# A fitted model's guesses

When CrFe7(100) (Fm-3m, cubic) is calculated with ML-DFT-r2SCAN, the surface energy is 2.50 J/m2.
When R-3m Sr2NI(0001) on Aea2 Si2CN4(100) is calculated with ML-r²SCAN+rVV10 with HSE06 band edges, the valence offset (film less substrate) is 1.09 eV.